Ca₂ZrO₄(110) (space group I4/mmm), from the bulk band edges by ML-HSE06 -> VBM depth below vacuum 6.55 eV
film of lead selenide (110) (Fm-3m) on molybdenum diselenide (0001) (P6₃/mmc) by ML-r2SCAN+rVV10 with HSE06 band edges -> band offset VBM(film) − VBM(substrate) 0.61 eV
silicon (100) (Fd-3m) deposited on Ca₃Ti₂O₇ (110) (Cmc2₁), lattice match 2 by ML-r2SCAN+rVV10 (remark: this method failed a lab check) -> work of interfacial separation 1.49 J m-2
AgAlSi₂O₆ (space group C2/c) by ML-r²SCAN -> predicted bandgap 3.05 eV
SrW₆O₁₂(2-1-13) (space group R-3) by ML-r²SCAN -> surface energy per unit area 1.21 J m-2
monolayer gallium telluride/platinum ditelluride by ML-r2SCAN+rVV10 with HSE06 band edges (remark: this method failed a lab check) -> Schottky barrier Φn 0.79 eV
strontium metaantimonate (11-20) (P-31m) deposited on lead sulfide (100) (Fm-3m) by ML-r2SCAN+rVV10 (remark: this method failed a lab check) -> work of interfacial separation 0.88 J m-2
a-Fe₇₇Ta₁₈P₅ by ML-r²SCAN (remark: a learned potential made the glass; the modulus is about 15% above a fully relaxed glass's) -> Young's modulus of elasticity 150 GPa
monolayer antimonene/zinc (10-10) by ML-r2SCAN+rVV10 -> work per unit area to rigidly separate the interface 0.43 J m-2
glassy Ag₁₅Na₃₆Ga₄Te₄₅ by ML-r²SCAN (remark: a learned potential made the glass) -> dielectric constant κ (static) 18.3
ZnIn₂SiP₄(110) (space group I-42m) by ML-r²SCAN -> VBM depth below vacuum 5.58 eV
Mg₆RhGe₃(31-1) (space group P2₁/m) by ML-BEEF-vdW, on RPBE's structures -> adsorption energy ΔE_Cl calculated with the BEEF-vdW functional -2.14 eV
V₆Mn₅Ga (space group Immm) by ML-r²SCAN -> rigidity modulus 80 GPa
Na₂MgS₂ (space group Ibam) by ML-r²SCAN -> predicted bandgap 3.46 eV
Ba4Al4GaSn (space group C2/m), (20-1) surface by ML-PBEsol -> E_vac − EF 2.32 eV
ordered Ga₀.₅Al₀.₅KS₂ (space group I-42m) by ML-r²SCAN -> predicted bandgap 3.66 eV